# Predictions of a model fitted to DFT for known or invented materials (not calculations)

With ML-DFT-r2SCAN, we obtain for MoPt$_{12}$Ga$_3$ in P4/mmm, no. 123 a formation energy of -0.4 eV/atom.
With ML-r2SCAN+rVV10, we obtain for Lu$_3$InAg$_4$Te$_4$S$_4$ in P2$_1$, no. 4 an electron effective mass of 0.5 m_e.
With ML-r2SCAN+rVV10, we obtain for Si$_{17}$C$_{62}$N$_{14}$O$_7$ glass (density 3.003 g/cm³) (remark: a learned potential made the glass) a formation energy of 0.0 eV/atom.
With ML-DFT-r2SCAN, we obtain for Ti3Mo4C7 in R3 a shear modulus of 210 GPa.